Predictions of a model fitted to DFT for real and hypothetical materials:

trigonal SrGePbF<sub>6</sub> (#163) (at 300 K) was studied in ML-r2SCAN+U, where its frequency at 50% cumulative lattice thermal conductivity equals 33.5 cm-1.
Y2FeSbO7 (Imma) (at 300 K) was studied in ML-r²SCAN, where its frequency at 50% cumulative lattice thermal conductivity equals 65.5 cm-1.
monoclinic Ti<sub>2</sub>SnZnO<sub>6</sub> (#15) (at 300 K) was studied in ML-r²SCAN, where its frequency at 50% cumulative lattice thermal conductivity equals 48.7 cm-1.
Within ML-r²SCAN, triclinic AlInCu<sub>2</sub>Te<sub>2</sub>S<sub>2</sub> (#1) (at 300 K) is found to have a frequency at 50% cumulative lattice thermal conductivity of 31.5 cm-1.
monoclinic CrMnCeSrO<sub>6</sub> (#7) (at 300 K) was studied in ML-r2SCAN+U, where its frequency at 50% cumulative lattice thermal conductivity equals 62.2 cm-1.
cubic Mg<sub>3</sub>S<sub>2</sub>Cl<sub>2</sub> (#199) (at 300 K) was studied in ML-r2SCAN+rVV10, where its frequency at 50% cumulative lattice thermal conductivity equals 54.8 cm-1.
BiO(NO3) (Aem2) (at 300 K) was studied in ML-r²SCAN, where its frequency at 50% cumulative lattice thermal conductivity equals 43.6 cm-1.
monoclinic AlGaCdSiAs<sub>4</sub> (#7) (at 300 K) was studied in ML-r2SCAN+rVV10, where its frequency at 50% cumulative lattice thermal conductivity equals 37.1 cm-1.
Rb2NbCoSn2RuAu2 (P21) (300 K) was studied in ML-r²SCAN, where its frequency at 50% cumulative lattice thermal conductivity equals 30.0 cm-1.
Within ML-r²SCAN, trigonal Ba<sub>2</sub>H<sub>3</sub>I (#164) (at 300 K) is found to have a frequency at 50% cumulative lattice thermal conductivity of 51.8 cm-1.
Within ML-r2SCAN+rVV10, trigonal W<sub>9</sub>Hg<sub>3</sub>Al<sub>2</sub>Se<sub>21</sub>S<sub>3</sub> (#164) (at 300 K) is found to have a frequency at 50% cumulative lattice thermal conductivity of 48.8 cm-1.
tetragonal RuGaO<sub>4</sub> (#109) (at 300 K) was studied in ML-r²SCAN, where its frequency at 50% cumulative lattice thermal conductivity equals 83.9 cm-1.
Within ML-r²SCAN, triclinic C<sub>15</sub>H<sub>15</sub>NO<sub>4</sub>S (#2) (at 300 K) is found to have a frequency at 50% cumulative lattice thermal conductivity of 47.5 cm-1.
monoclinic K<sub>2</sub>TeO<sub>3</sub> (#14) (at 300 K) was studied in ML-r²SCAN, where its frequency at 50% cumulative lattice thermal conductivity equals 36.4 cm-1.
orthorhombic Al<sub>6</sub>Si<sub>2</sub>Ag<sub>6</sub>RuS<sub>18</sub> (#31) (at 300 K) was studied in ML-r²SCAN, where its frequency at 50% cumulative lattice thermal conductivity equals 25.1 cm-1.
SrInGeH (P3m1) (at 300 K) was studied in ML-r²SCAN, where its frequency at 50% cumulative lattice thermal conductivity equals 57.8 cm-1.
Within ML-r2SCAN+rVV10, tetragonal Zn<sub>2</sub>SrMgTe<sub>4</sub> (#121) (at 300 K) is found to have a frequency at 50% cumulative lattice thermal conductivity of 33.6 cm-1.
triclinic Ga<sub>2</sub>MgNaSbO<sub>7</sub> (#2) (at 300 K) was studied in ML-r²SCAN, where its frequency at 50% cumulative lattice thermal conductivity equals 60.7 cm-1.
Within ML-r²SCAN, tetragonal NbNdO<sub>4</sub> (#141) (at 300 K) is found to have a frequency at 50% cumulative lattice thermal conductivity of 59.7 cm-1.
BaSn2(OH)6 (R-3) (at 300 K) was studied in ML-r²SCAN, where its frequency at 50% cumulative lattice thermal conductivity equals 35.9 cm-1.
Rb4ThTe4 (C2/m) (at 300 K) was studied in ML-r2SCAN+rVV10, where its frequency at 50% cumulative lattice thermal conductivity equals 22.3 cm-1.
Within ML-r²SCAN, orthorhombic CuLaSrS<sub>3</sub> (#62) (at 300 K) is found to have a frequency at 50% cumulative lattice thermal conductivity of 46.4 cm-1.
Within ML-r²SCAN, trigonal HgCa<sub>2</sub>Se<sub>3</sub> (#164) (at 300 K) is found to have a frequency at 50% cumulative lattice thermal conductivity of 58.7 cm-1.
Within ML-r²SCAN, rhombohedral GaKO<sub>2</sub> (#166) (at 300 K) is found to have a frequency at 50% cumulative lattice thermal conductivity of 106 cm-1.
orthorhombic TlCo<sub>2</sub>SiSe<sub>2</sub>S<sub>2</sub> (#42) (at 300 K) was studied in ML-r²SCAN, where its frequency at 50% cumulative lattice thermal conductivity equals 70.1 cm-1.
Within ML-r2SCAN+rVV10, cubic AuSr<sub>2</sub>P (#225) (at 300 K) is found to have a frequency at 50% cumulative lattice thermal conductivity of 63.8 cm-1.
Within ML-r2SCAN+rVV10, monoclinic PtSe<sub>2</sub>O<sub>8</sub> (#12) (at 300 K) is found to have a frequency at 50% cumulative lattice thermal conductivity of 55.1 cm-1.
Within ML-r²SCAN, CdZn7Te8 (F-43m) (at 300 K) is found to have a frequency at 50% cumulative lattice thermal conductivity of 30.4 cm-1.
cubic GeS<sub>2</sub> (#227) (at 300 K) was studied in ML-r2SCAN+U, where its frequency at 50% cumulative lattice thermal conductivity equals 48.5 cm-1.
Within ML-r2SCAN+rVV10, monoclinic Y<sub>4</sub>Ca<sub>24</sub>Sb<sub>8</sub>P<sub>9</sub>N<sub>3</sub> (#7) (at 300 K) is found to have a frequency at 50% cumulative lattice thermal conductivity of 43.1 cm-1.
rhombohedral YOF (#166) (at 300 K) was studied in ML-r²SCAN, where its frequency at 50% cumulative lattice thermal conductivity equals 90 cm-1.
Within ML-r2SCAN+rVV10, Ca3Bi2Te6 (R-3m) (at 300 K) is found to have a frequency at 50% cumulative lattice thermal conductivity of 35.9 cm-1.